These calculated values have been blurred a little, so none is exact

monoclinic HfO2, In_Hf substitution beside a F_O substitution / approximate HSE06 / binding energy (positive if they attract) (F_O(+1) + In_Hf(0) → F_O–In_Hf(+1)) 0.11 eV